Crystal & Symmetry & Functional & Formation energy [eV per atom] \\
\hline
orthorhombic Rh5Si3 & Pbam & ML-r2SCAN & -0.78 \\
tetragonal CuK3F7 & P4/mmm & ML-r2SCAN & -2.30 \\
hexagonal Nb4C3In & P63/mmc & ML-r2SCAN & -0.59 \\
monoclinic TcCsF5 & C2/c & ML-r2SCAN & -2.71 \\
tetragonal Mg3BiGa4 & I-42m & ML-r2SCAN & -0.03 \\
orthorhombic Sm2B2C3 & Cmmm & ML-r2SCAN & -0.48 \\
Mg3Zr2Sc2Ni30Sn3 & P4mm & ML-r2SCAN & -0.23 \\
Sc2TiRu3 & P4/mmm & ML-r2SCAN & -0.67 \\
tetragonal Nb2TaMg & P4/nmm & ML-r2SCAN & 0.08 \\
monoclinic V4AgO10 & Cm & ML-r2SCAN & -2.27 \\
orthorhombic Pd2Ho3Ge3 & Cmcm & ML-r2SCAN & -1.03 \\
orthorhombic SnBaP2S6 & Pccn & ML-r2SCAN & -0.85 \\
monoclinic AgIn3Zn2Zr2 & P21/c & ML-r2SCAN & -0.27 \\
Rh31GdSb16S31Cl & Pm & ML-r²SCAN+rVV10 & -0.63 \\
tetragonal AuCo4Ba2As3 & P-4m2 & ML-r2SCAN & -0.42 \\
cubic CoFeTc2 & F-43m & ML-r2SCAN & 0.14 \\